A fitted model's guesses for known or invented materials (not simulated directly):

Q: What does ML-r²SCAN+rVV10 give for KCs4P2Br20 in I4/m?
A: The cohesive energy is 2.45 eV per atom.